{"formula": "Sc5ZrAl6", "sg": "Cmmm", "xc": "ML-DFT (r2SCAN)", "plasma frequency [eV]": 3.18}
{"formula": "CeMg15Zn3CdPt", "sg": "P4/mmm", "xc": "ML-hybrid DFT (HSE06)", "predicted band gap [eV]": 0.00}
{"formula": "AsSbS3(100) slab", "sg": "Pnma", "xc": "ML-RPBE", "adsorption energy of H by RPBE [eV]": 0.95}
{"formula": "BAs (001)–TiN interface", "xc": "ML-DFT (r2SCAN)", "interface energy [J/m²]": 1.67}
{"formula": "Ni5CuAl4", "sg": "R3m", "xc": "ML-DFT (r2SCAN)", "bulk modulus [GPa]": 177}
{"formula": "ML MoTe2 on a Zn (0001) electrode", "xc": "ML-r²SCAN+rVV10 with HSE06 band edges", "remark": "this method failed a lab check", "electron barrier [eV]": 0.49}
{"formula": "In4Ta4MoS10", "sg": "I-4", "xc": "ML-rev-vdW-DF2", "predicted band gap [eV]": 0.00}
{"formula": "MgZn2S3", "sg": "Cc", "case": "Zn on the Mg site, under the most favorable growth conditions for the defect", "xc": "ML-r²SCAN with HSE06 band edges", "remark": "further charges may be stable", "formation energy with Fermi level in mid gap [eV]": -0.06}